# Surrogate-model predictions for known or invented materials (not first-principles results)

Calculations on a (01-12)-oriented surface of trigonal actinium hafnium carbide (AcHf₂C₃) in P-3m1, No. 164 with ML-r2SCAN yield an E_vac − E_F of 3.15 eV. With ML-r2SCAN, we obtain for monoclinic calcium yttrium gold telluride (CaYAuTe₃) in P2₁/m, No. 11 (remark: without LO-TO splitting) a highest-frequency Γ mode without LO–TO splitting of 181 cm⁻¹. Calculations on a monoclinic La₂SiO₅(100)/orthorhombic GeS(100) heterostructure with ML-r2SCAN+rVV10 with HSE06 band edges yield a valence band offset E_v(La₂SiO₅) − E_v(GeS) of -2.55 eV. With an ML model of a dielectric-dependent hybrid+SOC, we obtain for the SrSnO₃/BiAlO₃ heterojunction on a (001) AgNbO₃ substrate (remark: this method failed a lab check) a conduction band offset E_c(BiAlO₃) − E_c(SrSnO₃) of -0.58 eV. Calculations on MgRhGa2 in Fm-3m with ML-r2SCAN yield a bulk elastic modulus of 119 GPa. With ML-r2SCAN, we obtain for a (10-11)-oriented surface of trigonal calcium zinc bromide (CaZn₂Br₆) in P-31m, No. 162 an E_vac − E_VBM of 7.17 eV. With ML-r2SCAN+rVV10, we obtain for a film of cubic SrTe(100) on hexagonal close-packed Lu(0001) (remark: this method failed a lab check) an interfacial work of separation of 1.18 J/m². With ML-r2SCAN, we obtain for Hf2Sb2Au in P4/mbm a plasma frequency of 3.14 eV. With ML-r2SCAN, we obtain for a (001)-oriented surface of orthorhombic platinum oxide (PtO₂) in Pnma, No. 62 a surface formation energy of 1.09 J/m². With ML-r2SCAN, we obtain for ZrTi2Au6 in C2/m a bulk elastic modulus of 154 GPa. Calculations on K21Ta7RuO31 in P1 with ML-HSE06 yield an optical permittivity ε_opt of 2.70. Calculations on non-crystalline Sr₃₀.₉Si₁₅.₉O₃₄N₁₉.₁ with ML-r2SCAN (remark: a learned potential made the glass) yield a formation energy per atom of -2.32 eV per atom. Calculations on a film of hexagonal TaSi₂(0001) on cubic Sc₄C₃(100) with ML-r2SCAN+rVV10 (remark: this method failed a lab check) yield an interfacial work of separation of 2.98 J/m². With an ML model of the study of adsorption in HSE06+D4 (starting from r2SCAN's structures), we obtain for the (001) surface of MgSc2Se4 in Pmma an O adsorption energy (HSE06+D4) of 1.06 eV. With ML-r2SCAN+rVV10, we obtain for orthorhombic C₅H₉N₂O₈Tm in C222₁, No. 20 an electron band mass of 7.3 mₑ. With ML-r2SCAN+rVV10 with HSE06 band edges, we obtain for the Hg_Se defect in tetragonal ordered Mg₀.₅Hg₀.₅Se in P-4m2, No. 115 (remark: further charges may be stable) an ε(-/0) − E_v of 1.75 eV. Calculations on non-crystalline Bi₂₉.₄Si₈.₈O₆₁.₈ with ML-r2SCAN+rVV10 (remark: a learned potential made the glass) yield a formation energy per atom of -1.77 eV per atom. With ML-r2SCAN+rVV10, we obtain for trigonal Al₄GeKRb₃Se₈ in P3, No. 143 a hole mass of 2.17 mₑ. Calculations on a (001)-oriented surface of tetragonal rubidium palladium telluride (RbPd₂Te₂) in I4/mmm, No. 139 with ML-r2SCAN+rVV10 yield a surface formation energy of 0.40 J/m². Calculations on the Ti₂Cu₃/InAlAs₂(001) contact with ML-r2SCAN with HSE06 band edges (remark: this method failed a lab check) yield an n-type SBH of 0.45 eV. Calculations on monolayer SnSe on Os(10-10) with ML-r2SCAN+rVV10 with HSE06 band edges (remark: this method failed a lab check) yield an n-type SBH of 0.55 eV. Calculations on the Al_Zn defect in cubic ordered Cd₀.₈₇₅Zn₀.₁₂₅Te in F-43m, No. 216 with ML-HSE06 (remark: further charges may be stable) yield an ε(0/+) − E_v of 1.61 eV. Calculations on a film of face-centered cubic Pt(111) on cubic Mg₂Sn(111) with ML-r2SCAN+rVV10 (remark: this method failed a lab check) yield an interfacial work of separation of 2.63 J/m². With an ML model of the study of adsorption in HSE06 (starting from r2SCAN's structures), we obtain for a (110)-oriented surface of orthorhombic aluminum tin oxide (Al₁₀Sn₂O₁₉) in Cmc2₁, No. 36 an OH adsorption energy (HSE06) of 0.96 eV.